Within ML-DFT (r2SCAN), CaYSi₃ in Cmcm is found to have a LSPR quality factor −ε′/ε″ (λ = 633 nm) of 0.32.

Within ML-DFT (r2SCAN), LaY₅Se₆ in C2/m is found to have a LSPR quality factor −ε′/ε″ (λ = 633 nm) of 2.02.

Within ML-DFT (r2SCAN), La2Cd in I4/mmm is found to have a LSPR quality factor −ε′/ε″ (λ = 633 nm) of 0.29.

Within ML-DFT (r2SCAN), Zr₁₂TaIn₃ in P4/mmm is found to have a LSPR quality factor −ε′/ε″ (λ = 633 nm) of 0.22.

Ca₃In₂Zn₄ in I4₁/amd was studied in ML-DFT (r2SCAN), where its LSPR quality factor −ε′/ε″ (λ = 633 nm) equals 0.52.

TbCo₃Ge₂ in P6/mmm was studied in ML-DFT (r2SCAN), where its LSPR quality factor −ε′/ε″ (λ = 633 nm) equals 0.09.

Within ML-DFT (r2SCAN), Ce6Zn23As in P6/mmm is found to have a LSPR quality factor −ε′/ε″ (λ = 633 nm) of 0.18.

RbZn₁₃ in Fm-3c was studied in ML-DFT (r2SCAN), where its LSPR quality factor −ε′/ε″ (λ = 633 nm) equals 0.35.

Within ML-DFT (r2SCAN), LaYNi2As2 in P-3m1 is found to have a LSPR quality factor −ε′/ε″ (λ = 633 nm) of 0.04.

Within ML-DFT (r2SCAN), NiCaZnMn in F-43m is found to have a LSPR quality factor −ε′/ε″ (λ = 633 nm) of 0.40.

Within ML-DFT (r2SCAN), InPd₃ in I4/mmm is found to have a LSPR quality factor −ε′/ε″ (λ = 633 nm) of 0.36.

Ir₂TiSi in Fm-3m was studied in ML-DFT (r2SCAN), where its LSPR quality factor −ε′/ε″ (λ = 633 nm) equals 0.05.

Within ML-DFT (r2SCAN), Co3Pt3B2 in P63/mmc is found to have a LSPR quality factor −ε′/ε″ (λ = 633 nm) of 0.23.

Zr₂Ti₄Zn₅Cu₃ in Fmmm was studied in ML-DFT (r2SCAN), where its LSPR quality factor −ε′/ε″ (λ = 633 nm) equals 0.19.

Within ML-DFT (r2SCAN), Ta₁₄ZrAu in Cmmm is found to have a LSPR quality factor −ε′/ε″ (λ = 633 nm) of 0.47.

Within ML-DFT (r2SCAN), Sc2Ni5Ge4Rh5 in P4/m is found to have a LSPR quality factor −ε′/ε″ (λ = 633 nm) of 0.06.